Estimated by a model fitted to DFT

## polar orthorhombic HfO2, diffusion of interstitial Te, charge state -2
surrogate DFT (r2SCAN) results
migration barrier: 1.21 eV

## ordered zinc-blende SiGe, diffusion of interstitial vanadium, charge state 0
ML-predicted DFT (r2SCAN) results
migration barrier: 1.39 eV